Estimates for ideal, clean interfaces

Formula & Method & Remark & Work of separation [J/m²] \\
\hline
hafnium dihydride (112) with a neodymium(0001) overlayer & estimated r2SCAN+rVV10 & - & 2.32 \\
SrHg(100) with a Zr₅Al₃C(101̄0) overlayer & estimated r2SCAN+rVV10 & - & 2.21 \\
titanium dioxide (101) (P4₂/mnm) with a tantalum(100) overlayer & estimated r2SCAN+rVV10 & this method failed a lab check: work of separation & 2.94 \\
SrAg₅(0001) with a manganese aluminum (001) overlayer & estimated r2SCAN+rVV10 & - & 2.23 \\